Estimated by a model fitted to DFT

| Crystal | Symmetry | System | Theory | Result |
|---|---|---|---|---|
| α-Al2O3 | - | As_Al-Sn_Al pair | surrogate HSE06 | binding energy of the complex formed via As_Al(-2) + Sn_Al(-1) → As_Al–Sn_Al(-3) 0.15 eV |
| 4H-SiC | P63mc | As occupying one Si site in the first coordination shell of the Ag_C substitutional defect | estimated HSE06 | reaction energy gain for Ag_C(-2) + As_Si(+1) → Ag_C–As_Si(-1) 1.75 eV |